* LaNi8In2 [C2/m]: ML-r²SCAN estimated bandgap energy 0.00 eV
* Al4InO7 [Cmcm]: ML-r²SCAN+U estimated bandgap energy 1.24 eV